Predictions of a model fitted to DFT:

VMoSbO6 [C2]
functional: ML-HSE06
predicted band gap: 1.6 eV

hexagonal CuHo3GeS7 [P6_3, #173]
functional: ML-HSE06
remark: 4f levels left out
predicted band gap: 2.8 eV

In2GaAlO6 [P1]
functional: ML-HSE06
predicted band gap: 3.6 eV

LaCuGeWO10 [R3m]
functional: ML-HSE06
predicted band gap: 2.2 eV

orthorhombic NbNaO3 [Pnma, #62]
functional: ML-G0W0 with spin-orbit coupling
predicted band gap: 3.8 eV

monoclinic HfDy2Na6Se2O6 [P2_1, #4]
functional: ML-HSE06
remark: 4f levels left out
predicted band gap: 3.8 eV

tetragonal Au2CaF8 [I422, #97]
functional: ML-HSE06
predicted band gap: 4.4 eV

wolframite-type MoZnO4
functional: ML-G0W0 with spin-orbit coupling
predicted band gap: 3.7 eV

trigonal Ta2YK2CsO8 [P-3, #147]
functional: ML-QSGW
predicted band gap: 8.8 eV

Ag2HgI2 [R-3m]
functional: ML-GW (G0W0 from HSE06)
predicted band gap: 2.6 eV

Zn2Ge5N8 [P21/m]
functional: ML-GW (G0W0 from HSE06)
predicted band gap: 3.5 eV

monoclinic MoZrO4 [P2/c, #13]
functional: ML-HSE06
predicted band gap: 1.5 eV

monoclinic TaTlF6 [P2/c, #13]
functional: ML-HSE06
predicted band gap: 6.4 eV

monoclinic TiNbO7P [P2_1, #4]
functional: ML-HSE06
predicted band gap: 4.0 eV

Rb2TlInCl4 [P2/m]
functional: ML-HSE06
predicted band gap: 3.8 eV

monoclinic ZnK4P2 [C2, #5]
functional: ML-HSE06
predicted band gap: 1.5 eV

tetragonal InRh2Np2 [P4/mbm, #127]
functional: ML-HSE06
predicted band gap: 0.0 eV

rhombohedral Cr3NaRa2F16 [R3, #146]
functional: ML-HSE06
predicted band gap: 2.2 eV

trigonal ordered Rb1.5Na0.5WO4 [P-3m1, #164]
functional: ML-HSE06
predicted band gap: 6.6 eV

orthorhombic BeCu2GeO4 [Pmn2_1, #31]
functional: ML-HSE06
predicted band gap: 1.7 eV

triclinic BeK2SbCl3F4 [P1, #1]
functional: ML-HSE06
predicted band gap: 5.4 eV

cubic TaNa3S4 [P-43m, #215]
functional: ML-HSE06
predicted band gap: 4.2 eV

cubic ordered Ti0.75Zr0.25N [Pm-3m, #221]
functional: ML-HSE06
predicted band gap: 0.0 eV

monoclinic LuBaF5 [C2/c, #15]
functional: ML-HSE06
predicted band gap: 9.4 eV